Estimates, from a fitted model

For each compound: ML-estimated incompressibility [GPa]; ML-estimated isotropic shear modulus [GPa]
Zr3Rh = 113 24.0
ScCu2B2 = 162 86
Cu2TeS4 (space group P2_13) = 33.6 17.8
Zr3GeC2 = 177 116
Ba0.92Ni4Sb1.57Sn10.43 = 80 38.7
CsSiNO = 52 26.1
Cl4NNa3O3Zn = 21.4 9.1
WSO6 (space group C2/c) = 29.9 25.8